Estimates for ideal, clean interfaces

[surrogate r²SCAN+rVV10] R-3m Bi2Te3(0001) on C2/c ZrMo2O8(20-1): work of separation W_sep = 0.3 J/m²
[surrogate r²SCAN+rVV10] film of YSb (100) (Fm-3m) on Nb4N5 (001) (I4/m): work of separation W_sep = 1.1 J/m²
[surrogate r²SCAN+rVV10] interface between Rh (001) and TiSi-terminated Mn5Si3-type Ti5Si3 (10−11) (remark: this method has passed no lab check, and failed one on pairs that react): work of separation W_sep = 5.6 J/m²
[surrogate r²SCAN+rVV10] film of ZnSb (100) (Pbca) on NdOCl (001) (P4/nmm): work of separation W_sep = 0.3 J/m²